Machine-learning estimates, not calculations

Compound	Theory	Remark	Work of separation [J/m²]
hafnium(0001)/antimony trioxide (100) interface	ML-estimated r2SCAN+rVV10	this method failed a lab check: a work of adhesion's change between two substrates	1.3
D022 NbGa₃(101) on a tetragonal NbPd₃(001) substrate	ML-estimated r2SCAN+rVV10	-	3.8
hexagonal cobalt(0001) on a trigonal SrMg₂As₂(0001) substrate	ML-estimated r2SCAN+rVV10	this method failed a lab check: work of separation	1.4
orthorhombic Hf₃AlN(001) on a foordite tin niobate (100) substrate	ML-estimated r2SCAN+rVV10	this method failed a lab check: work of separation	1.7
tetragonal zinc silicon arsenide (110) on a tetragonal InGaP₂(100) [zincblende (110)] substrate	ML-estimated r2SCAN+rVV10	-	1.8
P-6m2 LiPd(0001) on P-62m Pd2Si(11-21)	ML-estimated r2SCAN+rVV10	-	2.9
fcc gold(110) on a monoclinic tantalum diantimonide (101̄) substrate	ML-estimated r2SCAN+rVV10	-	1.5
Fm-3m Co2FeAl(110) on Pm-3m YB6(110)	ML-estimated r2SCAN+rVV10	-	3.5
P42/mnm RuO2(101) on P63/mmc ZrNi3(10-10)	ML-estimated r2SCAN+rVV10	-	3.8
cubic gallium antimonide (111)A on a tetragonal thallium indium ditelluride (100) substrate	ML-estimated r2SCAN+rVV10	-	0.5
fcc copper(111) on a hexagonal silver cobalt oxide (0001) substrate	ML-estimated r2SCAN+rVV10	this method failed a lab check: work of separation	2.4
orthorhombic Ru₅Si₃(010) on a η′-Cu₆Sn₅(110) substrate	ML-estimated r2SCAN+rVV10	-	3.1
tetragonal tungsten disilicide (110) on a rhombohedral bismuth telluride (0001) substrate	ML-estimated r2SCAN+rVV10	this method failed a lab check: work of separation	1.5
pyrite-type palladium diarsenide (111) on a trigonal GST(0001) substrate	ML-estimated r2SCAN+rVV10	this method failed a lab check: work of separation	0.8
cubic LaPb₃(110) on an ε-Cu₁₅Si₄(110) substrate	ML-estimated r2SCAN+rVV10	-	2.2
cubic Mo₃Ge(100) on a CrB-type tantalum monoboride (010) substrate	ML-estimated r2SCAN+rVV10	-	5.2